Neural-network predictions for known or invented materials:

At the ML-HSE06 level, Al on Si's site in Al16Si8Se7S (space group I-4) (remark: further charges may be stable) shows a transition level ε(−1/0) measured from the VBM of 0.5 eV.

According to ML-r²SCAN with HSE06 band edges, Li on Mg's site in MgCdSi2P4 (space group I-4) (remark: further charges may be stable) has a transition level ε(−1/0) measured from the VBM of 0.2 eV.

According to ML-r²SCAN with HSE06 band edges, the point defect Sr_Na in NaAlC (space group P4/nmm, tetragonal) (remark: further charges may be stable) has a transition level ε(−1/0) measured from the VBM of 2.4 eV.

At the ML-r²SCAN with HSE06 band edges level, the point defect Va_F in Sr2SeF2 (space group I4/mmm, tetragonal) (remark: further charges may be stable) shows a transition level ε(−1/0) measured from the VBM of 3.5 eV.

According to ML-DD-RSH-CAM, the point defect Va_Ag in Ag2CdSnTe4 (space group Pnma, orthorhombic) (remark: further charges may be stable) has a transition level ε(−1/0) measured from the VBM of 0.0 eV.

At the ML-HSE06 level, the point defect B_Ge in BaGeWO6 (space group P-31c, trigonal) (remark: further charges may be stable) shows a transition level ε(−1/0) measured from the VBM of 1.3 eV.

At the ML-r²SCAN with HSE06 band edges level, the point defect N_O in Ca2Pt3O8 (space group R-3m, rhombohedral) (remark: further charges may be stable) shows a transition level ε(−1/0) measured from the VBM of 1.7 eV.

At the ML-DD-RSH-CAM level, the point defect H_i in Ta3TeBr7 (space group P3m1, trigonal) (remark: further charges may be stable) shows a transition level ε(−1/0) measured from the VBM of 1.6 eV.

At the ML-HSE06 level, the point defect Va_Zn in ZnAlSeN (space group Pmc21, orthorhombic) (remark: further charges may be stable) shows a transition level ε(−1/0) measured from the VBM of 0.9 eV.

According to ML-DD-RSH-CAM, the point defect Cu_N in magnesium carbodiimide (space group P63/mmc, hexagonal) (remark: further charges may be stable) has a transition level ε(−1/0) measured from the VBM of 4.5 eV.

At the ML-r²SCAN with HSE06 band edges level, the point defect Nb_Zr in CaY2ZrO6 (space group R3, rhombohedral) (remark: further charges may be stable) shows a transition level ε(−1/0) measured from the VBM of 5.0 eV.

According to ML-HSE06, the point defect La_S in NaLaSiS4 (space group P21, monoclinic) (remark: further charges may be stable) has a transition level ε(−1/0) measured from the VBM of 2.9 eV.

According to ML-r²SCAN with HSE06 band edges, the point defect Al_Sn in pirquitasite (AZTS) (space group I-4, tetragonal) (remark: further charges may be stable) has a transition level ε(−1/0) measured from the VBM of 0.1 eV.

At the ML-DD-RSH-CAM level, the point defect O_Se in Cu2ZnSnSeS3 (space group P1, triclinic) (remark: further charges may be stable) shows a transition level ε(−1/0) measured from the VBM of 1.9 eV.

At the ML-r²SCAN+rVV10 with HSE06 band edges level, the point defect N_Se in gallium monoselenide (space group R3m, rhombohedral) (remark: further charges may be stable) shows a transition level ε(−1/0) measured from the VBM of 0.2 eV.

According to ML-HSE06, interstitial O in LiFeSiO4 (space group C2221) (remark: further charges may be stable) has a transition level ε(−1/0) measured from the VBM of 3.0 eV.

According to ML-r²SCAN+rVV10 with HSE06 band edges, O on P's site in Ba3ScP3 (space group Pnma) (remark: further charges may be stable) has a transition level ε(−1/0) measured from the VBM of 1.8 eV.

At the ML-HSE06 level, the point defect N_O in Lu2ZrCSe3O14 (space group P3m1, trigonal) (remark: further charges may be stable) shows a transition level ε(−1/0) measured from the VBM of 2.5 eV.

According to ML-DD-RSH-CAM, N on O's site in Lu2O3 (space group Ia-3) (remark: further charges may be stable) has a transition level ε(−1/0) measured from the VBM of 3.6 eV.

According to ML-r²SCAN+rVV10 with HSE06 band edges, the point defect N_Te in kesterite Cu2ZnGeTe4 (remark: further charges may be stable) has a transition level ε(−1/0) measured from the VBM of 0.0 eV.

At the ML-HSE06 level, W on Nb's site in Ag3NbSe2S2 (space group Cmm2) (remark: further charges may be stable) shows a transition level ε(−1/0) measured from the VBM of 2.1 eV.

At the ML-DD-RSH-CAM level, the point defect Br_S in Rb2Ac2PaS6 (space group C2/m, monoclinic) (remark: further charges may be stable) shows a transition level ε(−1/0) measured from the VBM of 3.4 eV.

At the ML-DD-RSH-CAM level, the point defect Cu_Mg in magnesium aluminium oxide (space group Fd-3m, cubic) (remark: further charges may be stable) shows a transition level ε(−1/0) measured from the VBM of 6.1 eV.

According to ML-r²SCAN with HSE06 band edges, the point defect Va_S in Si15Se14S21 (space group P63mc, hexagonal) (remark: further charges may be stable) has a transition level ε(−1/0) measured from the VBM of 2.5 eV.

At the ML-r²SCAN with HSE06 band edges level, the point defect Va_H in Na2P2O7·2H2O (space group P-1, triclinic) (remark: further charges may be stable) shows a transition level ε(−1/0) measured from the VBM of 2.2 eV.

According to ML-r²SCAN with HSE06 band edges, the point defect C_P in Zn2SnSiP4 (space group I-4, tetragonal) (remark: further charges may be stable) has a transition level ε(−1/0) measured from the VBM of 0.0 eV.

According to ML-HSE06, the point defect Pd_Cd in Cd2SnGeP4 (space group I-4, tetragonal) (remark: further charges may be stable) has a transition level ε(−1/0) measured from the VBM of 0.8 eV.

At the ML-DD-RSH-CAM level, the point defect O_As in silicon diarsenide (space group Pbam, orthorhombic) (remark: further charges may be stable) shows a transition level ε(−1/0) measured from the VBM of 1.0 eV.

At the ML-r²SCAN with HSE06 band edges level, the point defect Va_S in Rb14Ca7P4S20 (space group Cmcm, orthorhombic) (remark: further charges may be stable) shows a transition level ε(−1/0) measured from the VBM of 2.2 eV.

At the ML-HSE06 level, the point defect N_S in zinc gallium sulfide (space group I-42d, tetragonal) (remark: further charges may be stable) shows a transition level ε(−1/0) measured from the VBM of 1.1 eV.

At the ML-HSE06 level, the point defect C_Te in Be2TeSe (space group I-42d, tetragonal) (remark: further charges may be stable) shows a transition level ε(−1/0) measured from the VBM of 0.3 eV.

At the ML-r²SCAN+rVV10 with HSE06 band edges level, the point defect Li_Sr in Sr4As2O (space group I4/mmm, tetragonal) (remark: further charges may be stable) shows a transition level ε(−1/0) measured from the VBM of 0.1 eV.